amorphous titanium hafnium silicon oxide (Hf/(Ti+Hf+Si) = 0.19, Si/(Ti+Hf+Si) = 0.18) by ML-r2SCAN+rVV10 (remark: a learned potential made the glass) => mean bond length 1.93 Å
Ba0.61W0.39O1.78 glass by ML-r2SCAN+rVV10 (remark: a learned potential made the glass) => mean bond length 2.48 Å
amorphous Si13As5Se56Te26 by ML-r2SCAN+rVV10 (remark: a learned potential made the glass) => mean bond length 2.45 Å
amorphous Ag58B33Al9 oxynitride with 42% N by ML-r2SCAN+rVV10 (remark: a learned potential made the glass) => mean bond length 2.17 Å
Sb25Te34W41 glass by ML-r2SCAN+rVV10 (remark: a learned potential made the glass) => mean bond length 2.75 Å
Si0.49B0.27Li0.24O1.505 glass by ML-r2SCAN+rVV10 (remark: a learned potential made the glass) => mean bond length 1.66 Å
amorphous Fe66Ni9B11Co14 by ML-r2SCAN meta-GGA (remark: a learned potential made the glass) => mean bond length 2.51 Å
glassy B7Bi27Co66 by ML-r2SCAN meta-GGA (remark: a learned potential made the glass) => mean bond length 2.63 Å
Si0.57Zr0.27P0.16O2.08 glass by ML-r2SCAN+rVV10 (remark: a learned potential made the glass) => mean bond length 1.76 Å
C0.5Si0.27B0.15N0.08 glass (density 2.866 g/cm³) by ML-r2SCAN+rVV10 (remark: a learned potential made the glass) => mean bond length 1.74 Å
Sn0.53Zn0.3Mg0.17O1.53 glass by ML-r2SCAN+rVV10 (remark: a learned potential made the glass) => mean bond length 2.05 Å
Si0.72N0.28 glass (density 2.565 g/cm³) by ML-r2SCAN+rVV10 (remark: a learned potential made the glass) => mean bond length 2.09 Å